Estimates for ideal, clean interfaces

* Fe (100) (Im-3m) on top of Sr2Ru3O10 (10-1) (C2/m): ML-predicted r2SCAN+rVV10 separation work 3.95 J m⁻²
* Nb2O5 (100) (C2/c) on top of Fe2O3 (01-12) (R-3c): ML-predicted r2SCAN+rVV10 separation work 2.39 J m⁻²
* ZrGe2 (010) (Cmcm) on top of Ba2OTe (001) (P4/nmm): ML-predicted r2SCAN+rVV10 (remark: this method failed a lab check: work of separation) separation work 0.59 J m⁻²
* Sr3SnO (100) (Pm-3m) on top of GeAsSe (001) (Pnna): ML-predicted r2SCAN+rVV10 (remark: this method failed a lab check: work of separation) separation work 1.31 J m⁻²
* Sb(0001) on B-ended ScB2(0001) (aluminium diboride structure): ML-predicted r2SCAN+rVV10 (remark: this method has passed no lab check, and failed one on pairs that react) ideal work of separation (W_sep) 1.44 J m⁻²
* CuAl (001) (C2/m) on top of Sb2Te (0001) (P-3m1): ML-predicted r2SCAN+rVV10 separation work 1.13 J m⁻²
* Ti (10-10) (P6_3/mmc) on top of HfB2 (10-11) (P6/mmm): ML-predicted r2SCAN+rVV10 separation work 4.87 J m⁻²
* Al (111) coating on aluminium diboride-structured ScB2 (10−11): ML-predicted r2SCAN+rVV10 (remark: this method has passed no lab check, and failed one on pairs that react) ideal work of separation (W_sep) 2.32 J m⁻²
* R-3m PdCoO2(01-12) on Im-3m Li(110): ML-predicted r2SCAN+rVV10 separation work 2.64 J m⁻²
* Cmcm CaTi2O4(001) on Pnma InSbS3(001): ML-predicted r2SCAN+rVV10 (remark: this method failed a lab check: work of separation) separation work 1.23 J m⁻²
* Ti3AlN (110) (Pm-3m) on top of Si2CN4 (100) (Aea2): ML-predicted r2SCAN+rVV10 (remark: this method failed a lab check: work of separation) separation work 2.81 J m⁻²
* Mg (0001) coating on C-terminated ζ-Fe2N-structured W2C (110): ML-predicted r2SCAN+rVV10 (remark: this method has passed no lab check, and failed one on pairs that react) ideal work of separation (W_sep) 2.38 J m⁻²
* AuSn (10-10) (P6_3/mmc) on top of Pt (100) (Fm-3m): ML-predicted r2SCAN+rVV10 separation work 2.97 J m⁻²
* P213 CoSi(100) on P63/mmc Ho(0001): ML-predicted r2SCAN+rVV10 separation work 3.72 J m⁻²
* WSi2 (101) (I4/mmm) on top of LiTl (100) (Pm-3m): ML-predicted r2SCAN+rVV10 separation work 1.84 J m⁻²
* TiGe2 (010) (Fddd) on top of Nb5Si3 (110) (I4/mcm): ML-predicted r2SCAN+rVV10 separation work 3.43 J m⁻²